tetragonal Ba2CuAu4Sn3 [P-4m2]
functional: ML-r2SCAN
dip reflectivity R_dip: 53.3 %

tetragonal MgNi5Zn4 [P4/mmm]
functional: ML-r2SCAN
dip reflectivity R_dip: 33.9 %

orthorhombic CaTi3S4 [Cmmm]
functional: ML-r2SCAN
dip reflectivity R_dip: 18.3 %

rhombohedral NaNbS2 [R-3m]
functional: ML-r2SCAN
dip reflectivity R_dip: 19.2 %